Rough figures, taken from calculations and perturbed at random.

Using approximate HSE06, we find that the metastable trap depth E_c − E_t (2-/3-) for F on O's site next to Nb on Hf's site in monoclinic HfO2 (P21/c) (remark: some electrons of F_O–Nb_Hf(-3) may be the host's own) is 0.22 eV.
For F on O's site next to Lu on Hf's site in monoclinic HfO2 (P21/c), approximate HSE06 gives the association energy for neutral defects (energy released on pairing) as about 5.51 eV.
Note on a Σ13(510) grain boundary in Mo with C in hole 1 and C for its roomy atom: mean segregation energy ΔE_seg per point defect with approximate r²SCAN is about 0.0 eV.
Modelling C on O's site next to Y on Zr's site in HfZrO4 (Pc, an ordered alloy) with approximate HSE06, one finds that the trap depth E_c − E_t (1+/1-) is 2.61 eV.
Question: For the complex formed by substitutional In on the Hf site and substitutional Ba on the Hf site in monoclinic hafnia (P2_1/c) (remark: the host may rearrange around Ba_Hf–In_Hf(0); the host may rearrange around Ba_Hf–In_Hf(-1)), what is the trap level E_t − E_v (0/1-) in approximate HSE06? Answer: about 1.04 eV.
For reference, the approximate HSE06 association energy for neutral defects (energy released on pairing) for the complex formed by an O interstitial and substitutional Si on the Ga site in monoclinic gallium(III) oxide is about 0.6 eV.
If approximate HSE06 is used for F on O's site next to interstitial H in cubic Y2O3 (Ia-3), the resulting association energy for neutral defects (energy released on pairing) is 3.52 eV.
Here the energy change on moving the impurity from bulk silicon to the interface for substitutional P on Ge or Si sites at the Si0.5Ge0.5/Si(001) interface (incorporated dose: 0.84x10^14 at/cm2) (remark: the alloy is an ordered stand-in) is given by approximate r²SCAN as about -0.04 eV.
For the complex formed by an O interstitial and an O interstitial in bixbyite indium(III) oxide (Ia-3), the approximate PBE0 association energy for O_i^• + O_i^• ⇌ (O_i-O_i)^•• (energy released on pairing) is 0.25 eV.
The entry for Be on Ga's site next to F on N's site in wurtzite GaN (P63mc) records the approximate r²SCAN relative energy of the most stable configuration found at 3.73 Å separation (q = +1, closest pair set to zero) as 1.0 eV.
If you need the electron barrier height for Mo3Si on Si(001), with segregated H (remark: this method failed its lab check), approximate r2SCAN with HSE06 band edges gives 0.24 eV.
